compound  space group  theory  refraction index
RhMo3O12  P1  ML-r2SCAN+U and HSE06  2.5
La3CoAlS7  P63  ML-HSE  2.5
SrB4S7  Pmn21  ML-HSE  2.4
Y5AgTe8  I-4  ML-HSE  3.2
BeSc2HfO6  R3  ML-HSE  2.0
Ba2HgN2  Cmc2_1  ML-r2SCAN and r2SCAN+rVV10  2.7
CdCoF5  C2/c  ML-HSE  1.59
Rb3AcTaAlSe4O3  P-1  ML-r²SCAN  1.9
MgMnTi3O8  R3m  ML-r2SCAN+U and HSE06  2.1
La7ScAl8Se12O12  P2/c  ML-r²SCAN  2.3
CaCr3SiAs3O15  C2/c  ML-HSE  1.9
RbAg6OsPd2F17  C2  ML-HSE  1.8
Rb7Al2Ag7Te10  P4/nmm  ML-HSE  2.4
Y2MgSiO6  Ibca  ML-HSE06, of the electrons alone, at long wavelengths  1.8
SnTeO3  P21/m  ML-HSE  2.2
Bi2AuAlO6  R-3  ML-HSE  2.5